Properties predicted by machine learning for materials that may not exist (not simulated directly).

We ran ML-r2SCAN on VPt3 on α-Ga2O3(0001) and found that its interface energy is 1.5 J/m².
We ran ML-r2SCAN on TaNi2 on GaAs(110) and found that its interface energy is 1.1 J/m².
We ran ML-r2SCAN on the SiGe(110)–NiP interface and found that its interface energy is 1.1 J/m².
We ran ML-r2SCAN on the Si(111)–LaZn$_5$ interface and found that its interface energy is 0.6 J/m².
When the O-terminated diamond(110)–Ti$_3$Pt$_5$ interface is calculated with ML-r2SCAN, the interface energy is -1.7 J/m².
When the ZnSe(001)–MoAl$_5$ interface is calculated with ML-r2SCAN, the interface energy is 0.9 J/m².
When the ZnTe(001)–Zr$_3$Au interface is calculated with ML-r2SCAN, the interface energy is 0.1 J/m².
We ran ML-r2SCAN on the AlGaAs$_2$(001)–ZrIr$_2$ interface and found that its interface energy is 0.8 J/m².
We ran ML-r2SCAN on RhSi on F-terminated diamond(111) and found that its interface energy is -3.9 J/m².
When TiGa3 on Cd2SeTe(001) is calculated with ML-r2SCAN, the interface energy is 0.8 J/m².
When the Si(111)–Pt$_3$Sn interface, with segregated C is calculated with ML-r2SCAN, the interface energy is -0.6 J/m².
We ran ML-r2SCAN on the ZnS(001)–VPt$_2$ interface and found that its interface energy is 1.5 J/m².
We ran ML-r2SCAN on the InAlAs$_2$(001)–CuAl$_2$ interface and found that its interface energy is 0.8 J/m².
We ran ML-r2SCAN on the InAs(100)–Zr$_2$Si interface and found that its interface energy is 0.0 J/m².
When the Si(100)–RhIn interface, with segregated Ir is calculated with ML-r2SCAN, the interface energy is 0.0 J/m².
We ran ML-r2SCAN on the Ga$_2$AsSb(110)–HfB$_2$ interface and found that its interface energy is 1.9 J/m².
When the Ga$_2$AsSb(001)–YNi interface is calculated with ML-r2SCAN, the interface energy is -1.2 J/m².
When the GaN(000-1)–PdSi interface is calculated with ML-r2SCAN, the interface energy is 1.2 J/m².
When the AlN(000-1)–PdCoO$_2$ interface is calculated with ML-r2SCAN, the interface energy is -3.7 J/m².
When RhSn2 on AlP(110) is calculated with ML-r2SCAN, the interface energy is 1.0 J/m².
When HfGa3 on BAs(001) is calculated with ML-r2SCAN, the interface energy is 1.0 J/m².
When the Ga$_2$AsSb(001)–ScIr interface is calculated with ML-r2SCAN, the interface energy is 0.5 J/m².
We ran ML-r2SCAN on WC on Cd2SeTe(110) and found that its interface energy is 2.5 J/m².
When the InAlP$_2$(001)–Y$_3$Au$_2$ interface is calculated with ML-r2SCAN, the interface energy is -1.4 J/m².
We ran ML-r2SCAN on HfGa3 on GaSb(001) and found that its interface energy is 1.0 J/m².
We ran ML-r2SCAN on the AlN(000-1)–TiPt$_3$ interface and found that its interface energy is 1.8 J/m².
We ran ML-r2SCAN on ScIr2 on InAlAs2(001) and found that its interface energy is 0.4 J/m².
When the ZnO(0001)–Ti$_3$AlC$_2$ interface is calculated with ML-r2SCAN, the interface energy is -4.8 J/m².
We ran ML-r2SCAN on the ZnTe(110)–VGe$_2$ interface and found that its interface energy is 1.2 J/m².
When Mg2Er on O-terminated diamond(001) is calculated with ML-r2SCAN, the interface energy is -6.2 J/m².
When the AlP(001)–CuTe interface is calculated with ML-r2SCAN, the interface energy is 0.7 J/m².
When the GaN(0001)–NiSi interface is calculated with ML-r2SCAN, the interface energy is 1.3 J/m².